Values estimated by a neural network for materials that may not exist (not first-principles results):

BiSc0.5In0.5O3–BaSn0.5Ti0.5O3 heterointerface, pseudomorphic on Sr0.5Ca0.5ZrO3(001) by an ML model of a dielectric-dependent hybrid + SOC (remark: this method failed a lab check) => Ec(BaSn0.5Ti0.5O3) - Ec(BiSc0.5In0.5O3) 0.3 eV
Ba0.5Pb0.5ZrO3–SrHf0.75Sn0.25O3 heterointerface, pseudomorphic on La0.5Bi0.5LuO3(001) by an ML model of a dielectric-dependent hybrid + SOC (remark: this method failed a lab check) => Ec(SrHf0.75Sn0.25O3) - Ec(Ba0.5Pb0.5ZrO3) 1.3 eV
β-Al0.5In0.25Ga1.25O3/β-Al1.25In0.25Ga0.5O3 on β-AlGaO3(010) by an ML model of a dielectric-dependent hybrid + SOC (remark: this method failed a lab check) => Ec(β-Al1.25In0.25Ga0.5O3) - Ec(β-Al0.5In0.25Ga1.25O3) 0.6 eV
SrGeO3/La0.5Bi0.5GaO3 on Sr0.5Pb0.5TiO3(001) by an ML model of a dielectric-dependent hybrid + SOC (remark: this method failed a lab check) => Ec(La0.5Bi0.5GaO3) - Ec(SrGeO3) 2.5 eV
PbTiO3/AgTaO3 on NaNbO3(001) by an ML model of a dielectric-dependent hybrid + SOC (remark: this method failed a lab check) => Ec(AgTaO3) - Ec(PbTiO3) 0.3 eV
β-Al1.25In0.25Ga0.5O3–β-Al0.75In0.5Ga0.75O3 heterointerface, pseudomorphic on β-AlGaO3(001) by an ML model of a dielectric-dependent hybrid + SOC (remark: this method failed a lab check) => Ec(β-Al0.75In0.5Ga0.75O3) - Ec(β-Al1.25In0.25Ga0.5O3) -0.7 eV
SrSnO3–PbZr0.5Ti0.5O3 heterointerface, pseudomorphic on KTa0.75Nb0.25O3(001) by an ML model of a dielectric-dependent hybrid + SOC (remark: this method failed a lab check) => Ec(PbZr0.5Ti0.5O3) - Ec(SrSnO3) 0.3 eV
AgNbO3–PbHf0.25Ti0.75O3 heterointerface, pseudomorphic on BaHf0.25Sn0.75O3(001) by an ML model of a dielectric-dependent hybrid + SOC (remark: this method failed a lab check) => Ec(PbHf0.25Ti0.75O3) - Ec(AgNbO3) 0.4 eV